Estimated by a model fitted to DFT

| formula | theory | work of separation per unit area [J m⁻²] |
|---|---|---|
| hexagonal FeSn(202̄1) with a tetragonal TaAs(103) overlayer | ML-r²SCAN+rVV10 | 1.7 |
| cubic ScPd₃(100) with a tetragonal Ba₂Nb₅O₉(001) overlayer | ML-r²SCAN+rVV10 | 2 |